These calculated values have been blurred a little, so none is exact

{"compound": "diamond", "system": "C monovacancy as a nearest neighbour of one H atom in an interstitial position", "method": "approximate HSE06", "binding energy of the -2 complex [eV]": 5.65}
{"compound": "ZB GaAs", "system": "complex of arsenic replacing a gallium atom and a vacancy on the gallium site", "method": "approximate HSE06", "remark": "As_Ga–v_Ga can rearrange into a lower defect; v_Ga can rearrange into a lower defect", "binding energy of the neutral pair [eV]": 2.39}
{"compound": "β-Ga2O3", "system": "Be at a Ga site next to Mg at a Ga site", "method": "approximate HSE06", "neutral binding energy [eV]": 0.4}
{"compound": "bixbyite In2O3", "space_group": "Ia-3", "system": "Zr at a site normally held by In paired with Si at a site normally held by In at nearest-neighbour distance", "method": "approximate HSE06", "binding energy evaluated at the conduction band's bottom [eV]": 0.03}
{"compound": "diamond cubic Si", "space_group": "Fd-3m", "system": "Pt on Si's site next to interstitial O", "method": "approximate HSE06", "binding energy (attraction positive) for Pt_Si(-1) + O_i(0) → Pt_Si–O_i(-1) [eV]": 0.4}
{"compound": "hafnon, HfSiO4", "system": "substitutional F on the O site with a vacancy left by a missing O atom as its nearest neighbour", "method": "approximate HSE06", "energy gain upon F_O(+1) + v_O(0) → F_O–v_O(+1) [eV]": 0.27}
{"compound": "monoclinic HfO2", "space_group": "P21/c", "system": "indium in place of one hafnium atom next to an extra, interstitial fluorine atom", "method": "approximate HSE06", "remark": "In_Hf–F_i can rearrange into a lower defect; F_i can rearrange into a lower defect", "Fermi-level-dependent binding energy at the conduction band's bottom [eV]": -0.14}
{"compound": "wurtzite AlN", "system": "1NN complex of a single Be atom replacing Al with Be substituting for Al", "method": "approximate HSE06", "pair binding energy for a Fermi level at mid-gap [eV]": -0.42}
{"compound": "beta-Si3N4", "system": "Al_Si-Ge_Si pair", "method": "approximate HSE06", "stabilization energy of the pair in Al_Si(-1) + Ge_Si(0) → Al_Si–Ge_Si(-1) [eV]": -0.08}
{"compound": "α-Al2O3", "system": "one Cu atom in an interstitial position paired with C at a site normally held by O at nearest-neighbour distance", "method": "approximate HSE06", "remark": "a level of C_O–Cu_i may be missing", "binding energy of the +1 complex [eV]": 1.68}
{"compound": "bixbyite Y2O3", "system": "V_O vacancy beside a Ca_Y substitution", "method": "approximate HSE06", "binding energy of the complex formed via Ca_Y(-1) + v_O(+1) → Ca_Y–v_O(0) [eV]": 0.54}
{"compound": "4H-SiC", "system": "P on C's site next to a vacancy of C", "method": "approximate HSE06", "complex binding energy, P_C(+1) + v_C(+2) → P_C–v_C(+3) [eV]": -0.54}